# Predictions of a model fitted to DFT for known or invented materials (not calculations)

Crystal	Space group	Method	Cohesive energy per atom [eV/atom]
AgAuCr2Se4	P-6m2	ML-r2SCAN meta-GGA	3.48